Machine-learning estimates, not calculations

[estimated r2SCAN+rVV10] hexagonal V2AlC(0001)/trigonal CaSb2O6(11-20) stack (remark: this method failed a lab check: work of separation): work of separation per unit area = 4.8 J m⁻²